A fitted model's guesses (not simulated directly)

Calculations on Ba(110) deposited on Ti-ended TiB2(0001) with ML-r²SCAN+rVV10 (remark: this method failed a lab check) yield a W_sep of 1.90 J m-2. With ML-r²SCAN+rVV10, we obtain for Au(111) deposited on Al-ended Ti2AlN(0001) (remark: this method failed a lab check) a W_sep of 3.09 J m-2. With ML-r²SCAN+rVV10, we obtain for Ag(111) on C-ended W2C(110) (ζ-Fe2N structure) (remark: this method failed a lab check) a W_sep of 1.99 J m-2. With ML-r²SCAN+rVV10, we obtain for V(110) deposited on ReO3(110) (remark: this method failed a lab check) a W_sep of 4.59 J m-2.